Surrogate-model predictions

{"formula": "PrCd(111) (Pm-3m) deposited on SiO2(10-10) (P3221)", "xc": "estimated r2SCAN+rVV10", "remark": "this method failed a lab check: work of separation", "work of separation per unit area [J m⁻²]": 3}
{"formula": "ZrRu(111) (Pm-3m) deposited on BaMg2As2(0001) (P-3m1)", "xc": "estimated r2SCAN+rVV10", "remark": "this method failed a lab check: work of separation", "work of separation per unit area [J m⁻²]": 3}
{"formula": "ZrSe3(001) (P21/m) deposited on CaNb2O6(010) (Pbcn)", "xc": "estimated r2SCAN+rVV10", "work of separation per unit area [J m⁻²]": 0.3}
{"formula": "ZnWO4(010) (P2/c) deposited on Li2PdO2(011) (Immm)", "xc": "estimated r2SCAN+rVV10", "work of separation per unit area [J m⁻²]": 0.9}
{"formula": "CuZn(110) on Si2N2O(110) (sinoite structure)", "xc": "estimated r2SCAN+rVV10", "remark": "this method failed its lab check", "interface separation energy [J m⁻²]": 1.7}
{"formula": "Pt6Si5(001) (P21/m) deposited on TaNi3(010) (Pmmn)", "xc": "estimated r2SCAN+rVV10", "work of separation per unit area [J m⁻²]": 4.5}
{"formula": "Gd3GaO6(110) (Cmc21) deposited on GeS(100) (Pnma)", "xc": "estimated r2SCAN+rVV10", "work of separation per unit area [J m⁻²]": 0.5}
{"formula": "LaAlO3(0001) (R-3c) deposited on RuAs2(010) (Pnnm)", "xc": "estimated r2SCAN+rVV10", "work of separation per unit area [J m⁻²]": 1}
{"formula": "Ta5N6(0001) (P63/mcm) deposited on AlAsO4(0001) (P3121)", "xc": "estimated r2SCAN+rVV10", "remark": "this method failed a lab check: work of separation", "work of separation per unit area [J m⁻²]": 4.2}
{"formula": "TaNi3(001) (Pmmn) deposited on HfB2(0001) (P6/mmm)", "xc": "estimated r2SCAN+rVV10", "work of separation per unit area [J m⁻²]": 5.4}
{"formula": "Be(0001) (P63/mmc) deposited on CaCN2(01-12) (R-3m)", "xc": "estimated r2SCAN+rVV10", "remark": "this method failed a lab check: work of separation", "work of separation per unit area [J m⁻²]": 0.7}
{"formula": "Fm-3m Au(110) on P-4m2 HgCdTe2(112) [zincblende (110)]", "xc": "estimated r2SCAN+rVV10", "remark": "this method failed a lab check: work of separation", "work of separation per unit area [J m⁻²]": 1.1}